| formula | theory | remark | electron barrier [eV] |
|---|---|---|---|
| interface between YNi3 and SiGe(001) | ML-r2SCAN with HSE06 band edges | this method failed a lab check | 0.42 |
| Nb3Sn on Si(001) | ML-r2SCAN with HSE06 band edges | this method failed a lab check | 0.34 |
| interface between Sc3RuC4 and germanium(110) | ML-r2SCAN with HSE06 band edges | this method failed a lab check | 0.49 |
| interface between Ni5Ga3 and aluminum phosphide (001) | ML-r2SCAN with HSE06 band edges | this method failed a lab check | 0.73 |
| interface between potassium and α-Ga2O3(0001) | ML-r2SCAN with HSE06 band edges | this method failed a lab check | 0.41 |
| interface between V3Ge and aluminum nitride (0001) | ML-r2SCAN with HSE06 band edges | this method failed a lab check | 2.20 |
| interface between PdGa and gallium nitride (000-1) | ML-r2SCAN with HSE06 band edges | this method failed a lab check | 1.54 |
| interface between erbium and gallium nitride (0001) | ML-r2SCAN with HSE06 band edges | this method failed a lab check; 4f levels left out | 1.18 |
| interface between Rh3Se8 and silicon(110), with interfacial Bi | ML-r2SCAN with HSE06 band edges | this method failed a lab check | 0.32 |
| interface between Rh2Si and aluminum antimonide (001) | ML-r2SCAN with HSE06 band edges | this method failed a lab check | 1.00 |
| interface between Zr2Ag and 6H-SiC(000-1) | ML-r2SCAN with HSE06 band edges | this method failed a lab check | 1.07 |
| interface between ScPd3 and InGaAs2(001) | ML-r2SCAN with HSE06 band edges | this method failed a lab check | -0.13 |
| interface between yttrium dicarbide and SiGe(001) | ML-r2SCAN with HSE06 band edges | this method failed a lab check | 0.50 |
| interface between Pd2B and InGaAs2(001) | ML-r2SCAN with HSE06 band edges | this method failed a lab check | 0.02 |
| Hf2Si on ZnO(0001) | ML-r2SCAN with HSE06 band edges | this method failed a lab check | -0.52 |
| AuIn2 on AlGaN2(000-1) | ML-r2SCAN with HSE06 band edges | this method failed a lab check | 2.74 |
| interface between dicalcium nitride and β-Ga2O3(001) | ML-r2SCAN with HSE06 band edges | this method failed a lab check | -0.05 |
| interface between YRh2 and germanium(110) | ML-r2SCAN with HSE06 band edges | this method failed a lab check | 0.51 |
| interface between molybdenum phosphide and InAlAs2(001) | ML-r2SCAN with HSE06 band edges | this method failed a lab check | 0.61 |
| interface between niobium diboride and zinc telluride (001) | ML-r2SCAN with HSE06 band edges | this method failed a lab check | 1.24 |
| interface between ErGa3 and AlGaN2(10-10) | ML-r2SCAN with HSE06 band edges | this method failed a lab check; 4f levels left out | 1.64 |
| interface between Pt2Ge and aluminum nitride (000-1) | ML-r2SCAN with HSE06 band edges | this method failed a lab check | 3.06 |
| Ga on O-terminated diamond(001) | ML-r2SCAN with HSE06 band edges | this method failed a lab check | 3.70 |
| interface between Mo3Ge and In2AsP(001) | ML-r2SCAN with HSE06 band edges | this method failed a lab check | -0.01 |
| interface between VIr3 and 3C-SiC(001) | ML-r2SCAN with HSE06 band edges | this method failed a lab check | 0.76 |
| interface between divanadium carbide and silicon(111), with interfacial Ga | ML-r2SCAN with HSE06 band edges | this method failed a lab check | 0.54 |
| interface between V3Sb and gallium arsenide (001) | ML-r2SCAN with HSE06 band edges | this method failed a lab check | 0.69 |
| interface between LaGa2 and gallium antimonide (110) | ML-r2SCAN with HSE06 band edges | this method failed a lab check | 0.28 |
| interface between ruthenium diboride and diamond(110) | ML-r2SCAN with HSE06 band edges | this method failed a lab check | 4.54 |
| interface between scandium phosphide and 6H-SiC(0001) | ML-r2SCAN with HSE06 band edges | this method failed a lab check | 1.18 |
| interface between ScNiSi and InGaAs2(001) | ML-r2SCAN with HSE06 band edges | this method failed a lab check | -0.22 |
| PtTe2 on 3C-SiC(110) | ML-r2SCAN with HSE06 band edges | this method failed a lab check | 0.49 |